Estimates, from a fitted model

# ML-estimated index of refraction; ML-estimated thermal conductivity [W/mK]; ML-estimated polycrystalline Young's modulus [GPa]; ML-estimated band gap [eV]
Cs8Ce3SeCl24: 1.70 0.66 16.0 2.8
K$_2$Co$_2$Se$_3$O$_{12}$: 1.68 2.1 54 3.4
Ca8CoSi7O23: 1.66 2.9 125 4.4
Sr$_3$Pd$_2$F$_{10}$: 1.50 2.6 69 3.6
SrHfN$_2$O$_8$: 1.72 1.8 67 4.5
NaMoO$_3$F: 1.79 2.0 54 4.0
Ta$_{0.06}$BSb$_{0.94}$O$_4$: 1.80 14 130 4.0
MgAg$_3$Pb$_2$ClO$_6$: 2.27 0.69 48.1 2.4